{"compound": "AgAu/a-HfSiO4 stack, interfacial oxygen 4.5 nm⁻²", "method": "ML-r2SCAN", "remark": "a learned potential made the glass", "unrelaxed work of separation [J/m²]": 1.9}
{"compound": "YRh4Bi", "space_group": "F-43m, #216", "method": "ML-r2SCAN", "phonon-limited resistivity at 300 K [μΩ cm]": 61}
{"compound": "ZrRh2Pt", "space_group": "P4/mmm, #123", "system": "(101) slab", "method": "ML-r2SCAN", "work function [eV]": 4.3}
{"compound": "LaLuZn2O5", "space_group": "R-3, #148", "method": "ML-r2SCAN", "bulk modulus [GPa]": 143}
{"compound": "amorphous Ge26As50Te20S4", "method": "ML-r2SCAN", "remark": "a learned potential made the glass", "static dielectric constant": 19}
{"compound": "NbPt2/AlN(0001) Schottky contact", "method": "ML-r2SCAN with HSE06 band edges", "remark": "this method failed a lab check", "electron barrier [eV]": 3.0}
{"compound": "Sr2B2O5", "space_group": "P6/mmm", "method": "ML-r2SCANh", "static dielectric constant": 7}
{"compound": "PbSnS3", "space_group": "P2_1/c, #14", "method": "ML-r2SCAN+rVV10", "electron effective mass [electron masses]": 0.8}
{"compound": "Mg2Ta2Ni3", "space_group": "I4/mmm, #139", "method": "ML-r2SCAN", "shear modulus [GPa]": 50}
{"compound": "ZrTe2 contact to 1L-BiOBr", "method": "ML-r2SCAN+rVV10", "unrelaxed work of separation [J/m²]": 0.2}
{"compound": "Tl3V3Bi2O12", "space_group": "P2/c, #13", "method": "ML-r2SCAN", "bulk modulus [GPa]": 35}
{"compound": "interface of In0.5625Ga0.4375P with In0.4375Al0.5Ga0.0625As, coherently strained to (001)-oriented InP", "method": "ML-HSE06 + SOC", "remark": "this method failed a lab check", "electron barrier from the first layer into the second [eV]": 0.1}
{"compound": "TaRu(110)/cubic CuI(110)", "method": "ML-r2SCAN+rVV10 with HSE06 band edges", "remark": "this method failed a lab check", "electron barrier [eV]": 1.3}
{"compound": "CaZr0.75Hf0.25O3/NaSbO3 on LSAT(001)", "method": "an ML model of a dielectric-dependent hybrid + SOC", "remark": "this method failed a lab check", "hole barrier from the first layer into the second [eV]": 0.7}
{"compound": "interface of In0.625Ga0.375Sb with AlAs0.25Sb0.75, coherently strained to (001)-oriented GaSb", "method": "ML-HSE06 + SOC", "remark": "this method failed a lab check", "hole barrier from the first layer into the second [eV]": 0.7}
{"compound": "PdMg on amorphous HfSiO4", "method": "ML-r2SCAN", "remark": "a learned potential made the glass", "unrelaxed work of separation [J/m²]": 1.4}
{"compound": "RbLuSiS4", "space_group": "P212121", "method": "ML-r2SCAN+rVV10", "remark": "without LO-TO splitting", "highest zone-center phonon [cm⁻¹]": 572}
{"compound": "AlTaO4(001) on top of NaBiO3(0001)", "method": "ML-r2SCAN+rVV10", "remark": "this method failed a lab check", "work of separation [J/m²]": 0.4}
{"compound": "Ga3Hf/a-HfSiO4 stack", "method": "ML-r2SCAN", "remark": "a learned potential made the glass; this method failed a lab check", "effective work function [eV]": 4.2}
{"compound": "Rb2W2O7", "space_group": "P-1, #2", "method": "ML-HSE06", "electronic permittivity": 2.9}
{"compound": "AgNiF3", "space_group": "R-3c, #167", "system": "(10-11) slab", "method": "ML-r2SCAN+U", "surface energy [J/m²]": 0.7}
{"compound": "YZn(100)/Sr2TiO4(001)", "method": "ML-r2SCAN+rVV10 with HSE06 band edges", "remark": "this method failed a lab check", "electron barrier [eV]": 0.0}
{"compound": "RbTlPtF6", "space_group": "P312, #149", "method": "ML-r2SCAN", "formation energy [eV per atom]": -2.1}
{"compound": "SrLaNiCu2", "space_group": "Cmcm, #63", "method": "ML-r2SCAN", "shear modulus [GPa]": 18}